Estimated by a model fitted to DFT

At the ML-predicted r²SCAN+rVV10 level, P42/mnm CoGa3(111) on P63/mmc Hf3Al3C5(0001) shows a work of separation of 2.54 J/m². According to ML-predicted r²SCAN+rVV10, Co(0001) on W2C(101) (ζ-Fe2N structure) (remark: this method has passed no lab check, and failed one on pairs that react) has a work of separation of 4.45 J/m². According to ML-predicted r²SCAN+rVV10, KAs(001) with an YPt$_3$(100) overlayer (remark: this method failed a lab check: work of separation) has a work of separation of 1.02 J/m². At the ML-predicted r²SCAN+rVV10 level, titanium carbide (100) with a chromium antimonide (10-10) overlayer shows a work of separation of 1.85 J/m². At the ML-predicted r²SCAN+rVV10 level, Sc$_3$InN(100) with a titanium aluminide (110) overlayer shows a work of separation of 2.36 J/m². At the ML-predicted r²SCAN+rVV10 level, indium monotelluride (100) with a LiTl(100) overlayer shows a work of separation of 1.04 J/m². At the ML-predicted r²SCAN+rVV10 level, magnesium selenide (100) with a phosphorus(010) overlayer shows a work of separation of 0.31 J/m². At the ML-predicted r²SCAN+rVV10 level, BaCu$_2$Se$_2$(100) with a titanium hydride (101) overlayer (remark: this method failed a lab check: work of separation) shows a work of separation of 1.33 J/m². According to ML-predicted r²SCAN+rVV10, P63/mmc Ti2AlC(0001) on P63/m PrBr3(11-20) (remark: this method failed a lab check: work of separation) has a work of separation of 1.27 J/m². At the ML-predicted r²SCAN+rVV10 level, Cmcm CaTi2O4(001) on I41md NbP(101) shows a work of separation of 2.16 J/m². According to ML-predicted r²SCAN+rVV10, rubidium azide (001) with a SrPd$_2$(100) overlayer (remark: this method failed a lab check: work of separation) has a work of separation of 0.68 J/m². At the ML-predicted r²SCAN+rVV10 level, I4/mmm TiAl3(001) on I4/m XeIF7(001) (remark: this method failed a lab check: work of separation) shows a work of separation of 3.82 J/m².